Estimated by a model fitted to DFT

SmRh(100)/KHoS2(0001) junction by surrogate r²SCAN+rVV10 (remark: this method failed a lab check: work of separation) -> work of separation 0.82 J m⁻²
K2SO4(001)/MgS(100) junction by surrogate r²SCAN+rVV10 -> work of separation 0.38 J m⁻²
CoCr2O4(100)/BiOF(001) junction by surrogate r²SCAN+rVV10 -> work of separation 1.04 J m⁻²
P6/mmm TaB2(10-12) on Im-3m Li(110) by surrogate r²SCAN+rVV10 -> work of separation 2.58 J m⁻²
Pca21 CoAsS(120) on C2/c ZnSiO3(110) by surrogate r²SCAN+rVV10 -> work of separation 0.62 J m⁻²
TaN(11-20) [P-62m]/ScSb(100) junction by surrogate r²SCAN+rVV10 -> work of separation 1.26 J m⁻²
CuTe(001)/RuO2(110) junction by surrogate r²SCAN+rVV10 -> work of separation 0.47 J m⁻²
Cmcm Zr3AlN(010) on Fm-3m GdSb(100) by surrogate r²SCAN+rVV10 -> work of separation 2.66 J m⁻²
ErSb(100)/RbF(100) junction by surrogate r²SCAN+rVV10 (remark: this method failed a lab check: work of separation) -> work of separation 0.4 J m⁻²
Fe(100)/HfH2(101) junction by surrogate r²SCAN+rVV10 -> work of separation 3.73 J m⁻²
Ca(110)/Co2MnSn(100) junction by surrogate r²SCAN+rVV10 -> work of separation 2.75 J m⁻²
Cd(0001)/TiSi2(111) (C54 structure) interface by surrogate r²SCAN+rVV10 (remark: this method has passed no lab check, and failed one on pairs that react) -> work of separation 1.02 J m⁻²
NiB(111)/ZrOS(110) junction by surrogate r²SCAN+rVV10 (remark: this method failed a lab check: work of separation) -> work of separation 0.94 J m⁻²
Sc2O2S(0001)/CaCrO4(110) junction by surrogate r²SCAN+rVV10 -> work of separation 0.78 J m⁻²
Ti(0001)/KBr(110) (rock salt type) interface by surrogate r²SCAN+rVV10 (remark: this method failed a lab check: a work of adhesion's change between two substrates) -> work of separation 0.68 J m⁻²
TiSi(210)/TbVO4(110) junction by surrogate r²SCAN+rVV10 (remark: this method failed a lab check: work of separation) -> work of separation 1.21 J m⁻²
Ba3MgNb2O9(11-20)/BeTe(110) junction by surrogate r²SCAN+rVV10 -> work of separation 1.12 J m⁻²
Sn(100)/Ni(110) junction by surrogate r²SCAN+rVV10 -> work of separation 3.22 J m⁻²
ZrH2(101)/Al(100) junction by surrogate r²SCAN+rVV10 -> work of separation 2.15 J m⁻²
Ta2B(101)/In(101) junction by surrogate r²SCAN+rVV10 -> work of separation 2.83 J m⁻²
Fd-3m C(111) on Fm-3m GeTe(110) by surrogate r²SCAN+rVV10 -> work of separation 2.6 J m⁻²
P-62m Pt2Ge(10-11) on Pn-3m Ag2O(110) by surrogate r²SCAN+rVV10 (remark: this method failed a lab check: work of separation) -> work of separation 2.02 J m⁻²
I4/mmm Sr2TiO4(001) on C2/m As2Te3(001) by surrogate r²SCAN+rVV10 -> work of separation 0.49 J m⁻²
TaC(100)/NbTe4(100) junction by surrogate r²SCAN+rVV10 -> work of separation 0.77 J m⁻²
TiSb2(112)/BaGeO3(001) junction by surrogate r²SCAN+rVV10 (remark: this method failed a lab check: work of separation) -> work of separation 1.34 J m⁻²
P4mm PbTiO3(100) on Pnnm InS(100) by surrogate r²SCAN+rVV10 -> work of separation 0.6 J m⁻²
Fd-3m MgAl2O4(110) on P21/c Ca3WO6(10-1) by surrogate r²SCAN+rVV10 -> work of separation 2.37 J m⁻²
CoAl(110)/Ca-terminated CaTiO3(010) (orthorhombic perovskite type) interface by surrogate r²SCAN+rVV10 (remark: this method failed a lab check: a work of adhesion's change between two substrates) -> work of separation 0.94 J m⁻²
BiOBr(001)/Ho2O2Se(0001) junction by surrogate r²SCAN+rVV10 -> work of separation 0.29 J m⁻²
ZnSe2(100)/CaMoO4(101) junction by surrogate r²SCAN+rVV10 -> work of separation 0.32 J m⁻²
WP2(010)/Cu(110) junction by surrogate r²SCAN+rVV10 -> work of separation 2.23 J m⁻²
rhombohedral GeTe(11-20)/BaZrN2(001) junction by surrogate r²SCAN+rVV10 -> work of separation 0.62 J m⁻²